Neural-network predictions (not first-principles results)

Calculations on the interface between Rh₃Se₈ and InAs(001) with ML-r2SCAN with HSE06 band edges (remark: this method failed a lab check) yield an electron barrier of -0.4 eV.
Calculations on the interface between RhO₂ and Si(001), with segregated Ge with ML-r2SCAN with HSE06 band edges (remark: this method failed a lab check) yield an electron barrier of 0.6 eV.
With ML-r2SCAN with HSE06 band edges, we obtain for the interface between Ni₅Ga₃ and AlN(0001̄) (remark: this method failed a lab check) an electron barrier of 3.0 eV.
Calculations on the interface between W₂B and SiGe(001) with ML-r2SCAN with HSE06 band edges (remark: this method failed a lab check) yield an electron barrier of 0.6 eV.